# Properties predicted by machine learning for materials that may not exist (not calculations)

Calculations on Fr2MnBr4Cl2 (I4/mmm) with ML-r²SCAN+U+rVV10 yield a valence-band hole effective mass of 1.45 m_e.

Calculations on C10H16F6N10O2Si (P-1) with ML-r²SCAN+rVV10 yield a valence-band hole effective mass of 8.7 m_e.